rubidium trifluoromethoxide (RbCOF3) in P21/c, (010)-oriented surface
functional: ML-r2SCAN+rVV10
surface energy σ: 0.22 J/m²

InSb2P2Pd16Au (31-3) in C2/m
functional: ML-r2SCAN
surface energy σ: 1.24 J/m²

Hf4Ti2Sn3C4 in P63/mmc, (10-14) surface
functional: ML-r2SCAN
surface energy σ: 1.78 J/m²

MgZrCu2 (100) in Fm-3m
functional: ML-PBEsol
surface energy σ: 1.84 J/m²